{"formula": "ScBiTe3", "sg": "R3m, no. 160", "case": "P_Te", "xc": "ML-HSE06", "remark": "further charges may be stable", "E(0/−1) - E_VBM [eV]": 0.00}